Surrogate-model predictions

Calculations on Ni on the Zr sublattice immediately neighbouring one W atom in place of a host Zr atom in baddeleyite (ZrO2) with surrogate HSE06 yield a binding energy of the pair in charge state -4 of -0.1 eV.
With ML-HSE06, we obtain for Al on the Si sublattice in the first coordination shell of Zn at a site normally held by Si in silicon an energy gain upon Al_Si(-1) + Zn_Si(0) → Al_Si–Zn_Si(-1) of 0.89 eV.